Calculated results with some random noise added

{"compound": "4H-SiC", "space_group": "P6_3mc, hexagonal", "system": "C-Ge pair (C_{Si}–Ge_{Si})", "method": "approximate hybrid DFT (HSE06)", "binding energy (positive if they attract) (C_Si(0) + Ge_Si(0) → C_Si–Ge_Si(0)) [eV]": 0.29}